Machine-learning estimates, not calculations

At the ML-HSE06 level, the (Fe_{Ga}–Zr_{Ga}) defect complex in GaN (remark: shallow levels aren't counted) shows an ε(0/+) − Ev of 2.13 eV.

According to estimated HSE06, the (Al_{Ga}–C_{As}) defect complex in GaAs has a pair binding energy for neutral defects (> 0 is attractive) of 0.07 eV.

At the estimated HSE06 level, the (Va_{Al}–Va_{Al}) defect complex in AlN (remark: shallow levels aren't counted) shows an ε(0/+) − Ev of 1 eV.

According to ML-predicted HSE06, the (Bi_{Si}–Re_{Si}) defect complex in 4H-SiC (remark: shallow levels aren't counted) has an Ec − ε(-/0) of 0.72 eV.

At the ML-HSE06 level, As_{i} diffusion in HfO2 (Pca21) (polar orthorhombic, 1+ charge state) shows a migration barrier of 1.47 eV.

At the ML-predicted HSE06 level, the (Ga_{Mo}–Nb_{Mo}) defect complex in 2H-MoS2 (P63/mmc) shows a pair binding energy for (Ga_{Mo}–Nb_{Mo})′ formed from Ga_{Mo}^× + Nb_{Mo}′ (> 0 is attractive) of 0.06 eV.

At the ML-HSE06 level, the (Na_{Zn}–Ti_{Zn}) defect complex in ZnSe shows a pair binding energy for (Na_{Zn}–Ti_{Zn})^• formed from Na_{Zn}′ + Ti_{Zn}^•• (> 0 is attractive) of 0.82 eV.

At the estimated HSE06 level, Sr on Hf's site next to interstitial Cl in HfSiO4 (I41/amd) (remark: shallow levels aren't counted) shows an ε(2-/-) − Ev of 4.16 eV.

At the ML-HSE06 level, the (F_{O}–P_{O}) defect complex in β-Ga2O3 shows a pair binding energy for (F_{O}–P_{O})^•••••• formed from F_{O}^• + P_{O}^••••• (> 0 is attractive) of -1.22 eV.

At the surrogate r2SCAN level, Va_{Ta}-mediated As_{Ta} diffusion in TaC (Fm-3m) (rock-salt) shows a migration barrier of 4.37 eV.

According to ML-estimated HSE06, Ge on Ga's site next to Re on In's site in CuAu-I ordered InGaAs2 (P-4m2) (an ordered alloy) has a pair binding energy for (Ge_{Ga}–Re_{In})^• formed from Ge_{Ga}^• + Re_{In}^× (> 0 is attractive) of 0 eV.

At the surrogate HSE06 level, the (Re_{Zn}–Mn_{i}) defect complex in zincblende ZnS (F-43m) (remark: shallow levels aren't counted) shows an Ec − ε(2+/3+) of 3.06 eV.

At the ML-HSE06 level, Cd on Sn's site next to Si on Sn's site in rutile SnO2 (P42/mnm) shows a pair binding energy for neutral defects (> 0 is attractive) of 0.87 eV.

At the estimated HSE06 level, Cu on Al's site next to Zn on Al's site in alpha-Al2O3 (R-3c) (remark: shallow levels aren't counted) shows an Ec − ε(2-/-) of 6.13 eV.

According to ML-estimated r2SCAN, Pd_{i} diffusion in C (Fd-3m) (diamond-cubic, 2+ charge state) has a migration barrier of 3.54 eV.

According to ML-estimated HSE06, Si migration by the vacancy mechanism in ZrO2 (P42/nmc) (tetragonal, on O's site, paired with a vacancy of O, charge 0) has a migration barrier of 2.52 eV.